Properties predicted by machine learning for materials that may not exist (not first-principles results).

| formula | space group | system | theory | remark | result |
|---|---|---|---|---|---|
| Na3PSeS3 | Cmme, orthorhombic | temp. 300 K | ML-r2SCAN+rVV10 | - | k_L (no isotope scattering) 0.78 W/m-K |
| ZnSn3O (130) surface | Cmcm, orthorhombic | - | ML-RPBE | - | CO adsorption energy (RPBE) -0.20 eV |
| AgCsSiP2 | Cmme, orthorhombic | - | ML-r2SCAN+rVV10 | - | electron band mass 0.39 m₀ |
| YNa2IO6 | P21/c, monoclinic | - | ML-r2SCAN | - | modulus of rigidity 70 GPa |
| CuNbO | Imma, orthorhombic | - | ML-PBEsol | - | bulk elastic modulus 210 GPa |
| non-crystalline Al0.81Ca0.11B0.08O0.23N0.81 | - | - | ML-r2SCAN+rVV10 | a learned potential made the glass | ΔE_form -1.71 eV per atom |
| Fm-3m Cs2ZrCl6(100) on a P-4m2 Ga2AsP(100) [zincblende (110)] substrate | - | - | ML-r2SCAN+rVV10 | this method failed a lab check | ideal work of separation (W_sep) 0.16 J/m^2 |
| orthorhombic InAgSe2 | - | - | ML-HSE06 | - | high-frequency dielectric constant 6.92 |
| NdLiO2 | R-3m, rhombohedral | - | an ML model of an optimally tuned hybrid | 4f levels left out | estimated electronic band gap 5.89 eV |
| Ac2HgO4 | P-3c1 | - | ML-r2SCAN | - | average linear thermal expansion coefficient at 300 K 7.4 10⁻⁶/K |
| Ca2Rb3Cl2F5 | I4/mmm, tetragonal | - | ML-HSE06 | - | high-frequency dielectric constant 2.21 |
| ScNaGeS4 | C2/m, monoclinic | point defect Re_i | an ML model of the study of a defect (r2SCAN+rVV10, against HSE06's band edges) | further charges may be stable | ΔH_f of the defect at E_F = E_VBM + E_g/2 in its most favorable growth limit 2.73 eV |
| CeRb2P2S7 | C2, monoclinic | - | ML-HSE06 | - | estimated electronic band gap 3.29 eV |
| Co7Si9Ag2Ge4 | I4mm, tetragonal | - | ML-r2SCAN+rVV10 | - | bulk elastic modulus 166 GPa |
| Al0.6875Ga0.3125As/Hg0.5Mg0.5S0.875Te0.125 on AlAs0.6875P0.3125(001) | - | - | ML-HSE06 with spin–orbit coupling | this method failed a lab check | barrier height for electrons going from Al0.6875Ga0.3125As to Hg0.5Mg0.5S0.875Te0.125 -0.97 eV |
| amorphous Al59Sb37La4 oxynitride with 40% N | - | - | ML-r2SCAN | a learned potential made the glass | energy of formation per atom -1.87 eV per atom |
| Ba6Bi2NS | Fm-3m | - | ML-r2SCAN | - | intrinsic resistivity at 300 K 88 uOhm cm |
| amorphous Ta50Ti36S14 oxide | - | - | ML-r2SCAN | a learned potential made the glass | DC dielectric constant 19.2 |
| P213 RhSi(100) on a Fd-3m YNi2(100) substrate, fit 2 | - | - | ML-r2SCAN+rVV10 | this method failed a lab check | ideal work of separation (W_sep) 3.48 J/m^2 |
| LiY3Si2O8F2 | Cm | - | ML-r2SCAN | - | static dielectric constant 10.8 |
| ReLaI2 (100) surface | C2/m, monoclinic | - | ML-r2SCAN+rVV10 | - | ionisation energy 4.71 eV |
| Sn2ZnMgAs2P2 | C2, monoclinic | - | ML-r2SCAN+rVV10 | - | isotropic average of the lattice thermal conductivity tensor at 300 K without isotopic disorder (phonon Boltzmann equation, r2SCAN meta-GGA) 15.5 W/m-K |
| non-crystalline Ge15As14Se71 (at.%) | - | - | ML-r2SCAN+rVV10 | a learned potential made the glass | Young's modulus E 13.4 GPa |
| BeCaSi2S6 | I4/mcm, tetragonal | - | ML-r2SCAN+rVV10 | - | effective hole mass 1.46 m₀ |
| IrPtBa2N2 | Pmmm, orthorhombic | - | ML-r2SCAN | - | estimated electronic band gap 0.00 eV |
| P63/mmc Ti2GaC(0001) contact on R-3m LaCuO2(01-12) | - | - | ML-r2SCAN+rVV10 with HSE06 band edges | this method failed a lab check | Φ_Bn 1.11 eV |
| non-crystalline Si0.5Al0.5O1.41N0.23 | - | - | ML-r2SCAN+rVV10 | a learned potential made the glass | Young's modulus E 122 GPa |
| bilayer InTeI | - | - | ML-r2SCAN+rVV10 | this method failed a lab check | work of adhesion (W_ad) 0.197 J/m^2 |
| non-crystalline Ge54B18S28 (at.%) | - | - | ML-r2SCAN | a learned potential made the glass | DC dielectric constant 17.8 |
| Ta6Al3Cr6C7 | I-4m2 | - | ML-PBEsol | - | estimated electronic band gap 0.00 eV |
| CaScRbBr6 | P312, trigonal | - | ML-r2SCAN+rVV10 | - | electron band mass 20.2 m₀ |
| Th4TeP4S3 | P-1 | (011) surface | ML-r2SCAN | - | surface formation energy 0.67 J/m^2 |